Learned estimates of DFT results for possibly hypothetical materials (not simulated directly)

Calculations on KRbZrN6O18 (R-3) (at 300 K) with ML-DFT (r2SCAN) yield an isotopically pure lattice thermal conductivity of 0.6 W/(m K). With ML-DFT (r2SCAN), we obtain for Ga3BN4 (P1) (at 300 K) an isotopically pure lattice thermal conductivity of 49 W/(m K).